a-Ta0.6In0.4O2.1/AlGaAs2 gate stack | ML-r2SCAN with hybrid band edges (remark: a learned potential made the glass; this method failed a lab check) | conduction band discontinuity (insulator relative to the semiconductor) 0.1 eV
Cu2GaNiSe4 [I-4, tetragonal], antisite selenium on the gallium sublattice | ML-r2SCAN with HSE06 band edges (remark: further charges may be stable) | ε(0/-1) − Ev 0.7 eV
MgRuS2 [P-3m1, trigonal], antisite magnesium on the sulfur sublattice | ML-r2SCAN with HSE06 band edges (remark: further charges may be stable) | ε(0/-1) − Ev 1.1 eV
SrCaSi [Pnma], (210) surface, from the bulk band edges | ML-HSE06 hybrid DFT | ionization energy 3.3 eV
Na2Nb2Sn2SeS5 [C2/m, monoclinic] | ML-r2SCAN meta-GGA | static dielectric constant 28
ScFe3O6 [P-1, triclinic], (100) slab | ML-r2SCAN meta-GGA | ionization energy 5.8 eV
In(101) on NiSi(210) (MnP structure) | ML-r2SCAN+rVV10 (remark: this method failed a lab check) | ideal work of separation (W_sep) 1.8 J/m^2
NbNi3 in contact with GaN(0001) | ML-r2SCAN with HSE06 band edges (remark: this method failed a lab check) | n-type Schottky barrier 1.0 eV
Pb(001)/orthorhombic perovskite-type NaTaO3(001) interface | ML-r2SCAN+rVV10 with HSE06 band edges | n-type Schottky barrier 0.1 eV
Ra2Zr7O16 [R-3, rhombohedral], single Ra ↔ Zr site swap, charge: 0 | ML-r2SCAN meta-GGA | total energy change on exchanging the positions of two nearby atoms 3.7 eV
glassy Co–Ti–Fe–Ni (77 at.% Co, 8 at.% Ti, 8 at.% Fe and 7 at.% Ni) | ML-r2SCAN meta-GGA (remark: a learned potential made the glass; the modulus is about 15% above a fully relaxed glass's) | Young's modulus 155 GPa
junction between BaTiO3 and NaTa0.5Sb0.5O3 (substrate: K0.5Ag0.5NbO3(001)) | an ML model of a dielectric-dependent hybrid+SOC (remark: this method failed a lab check) | VBO (first layer − the second layer) 0.8 eV